Estimates from a network trained on simulations for real and hypothetical materials (not first-principles results):

Compound & Case & Theory & Remark & Charge-state transition level (0/-1) referenced to the VBM [eV] \\
\hline
huntite CaMg$_{3}$(CO$_{3}$)$_{4}$ & Li incorporated on the Mg sublattice & ML-r²SCAN with HSE06 band edges & further charges may be stable & 1.90 \\